Approximate values from a learned model for possibly hypothetical materials.

With ML-r2SCAN, we obtain for Ba4Cu3Sb6As6 [P-1] a mean interband ε″ (800–2500 nm) of 20.1.

Calculations on V2NpSrRb2S13 [No. 14] with ML-r2SCAN yield a r2SCAN-calculated gap in the absence of spin-orbit effects of 1.13 eV.

Calculations on ordered Sr0.5Ca0.5Ag5 [No. 47] with ML-r2SCAN yield a smallest principal Drude plasma energy ħω_p of 5.12 eV.

With ML-r²SCAN with spin–orbit coupling, we obtain for PuTl5O6 [No. 12] a r2SCAN gap with SOC of 1.10 eV.

With ML-r²SCAN+rVV10 shifted to the HSE06 gap, we obtain for RuRb6Cs2I9Cl3 [No. 146] a RI (long-wavelength limit) of 1.84.

Calculations on SnSrSi2O6 [No. 63] with ML-r2SCAN yield a Fröhlich α (electrons) of 3.16.

With ML-r2SCAN, we obtain for Mn2ZrSn [Fm-3m] a heat capacity per unit mass at constant volume and 298 K of 0.299 J/(g K).

Calculations on Cu2SiS3 [Cc] (at 300 K) with ML-r2SCAN yield a percentage contribution of tunneling to thermal conductivity of 3.3.